# Predictions of a model fitted to DFT for known or invented materials

formula	space group	case	functional	remark	result
Ca3AsP	P21/c	P and Ca on each other's sites, charge: 0	ML-r2SCAN	-	antisite pair formation energy (nearby sites) 5.2 eV
triclinic RbLiGa2O3	#2	-	ML-r²SCAN+rVV10	-	bulk modulus B0 61 GPa
ZnO(000-1) covered by Li	-	-	ML-r²SCAN with HSE06 band edges	this method failed a lab check	Schottky barrier height for electrons -0.3 eV
a-Se69Sb31	-	-	ML-r²SCAN+D3	a learned potential made the glass	ΔEf -0.1 eV atom⁻¹
a-Al0.58Si0.35Ba0.07O1.19N0.3	-	-	ML-r²SCAN with HSE06's shift	a learned potential made the glass; this method failed a lab check	predicted Tauc bandgap Eg 5.4 eV
monoclinic Pb3TiO5	#4	calculated at 300 K	ML-r2SCAN	-	phonon thermal conductivity of the isotopically pure crystal 1.1 W/m-K
rhombohedral Hf12NiN7	#148	V(Ni)^{0} center, nickel chemical potential at its upper limit	ML-r2SCAN	-	E_form 1.8 eV
interface of LaLu0.5Ga0.5O3 with BiScO3, coherently strained to (001)-oriented SrTiO3	-	-	an ML model of a dielectric-dependent hybrid with spin–orbit coupling	this method failed a lab check	VBO (LaGa0.5Lu0.5O3 − BiScO3) -0.7 eV
cubic TiMnFe4	#216	(111) face	ML-r2SCAN	-	work function 3.9 eV
Tl2PbIn2Br6	C2/m	(20-1) surface, from the bulk band edges	ML-HSE06	-	VBM depth below vacuum 5.5 eV
a-S49Sb25Ge20Te6	-	-	ML-r²SCAN+rVV10	a learned potential made the glass	energy of formation -0.2 eV atom⁻¹
monoclinic Ca2P	#12	-	ML-r²SCAN+rVV10	-	bulk modulus B0 34 GPa
trigonal Fr3Sb2I9	#164	(01-12) face	ML-r2SCAN	-	surface energy σ 0.1 J/m^2
tetragonal Ta2Ge3Al3	#115	(112) face	ML-r2SCAN	-	work function 4.3 eV
crystalline Be on amorphous SiO2	-	-	ML-r2SCAN	a learned potential made the glass	unrelaxed interfacial separation energy per unit area 1.1 J/m^2
R-3m NaLuS2(0001) on top of P6/mmm SrPd5(0001)	-	-	ML-r²SCAN+rVV10	this method failed a lab check	work of separation 1.1 J/m^2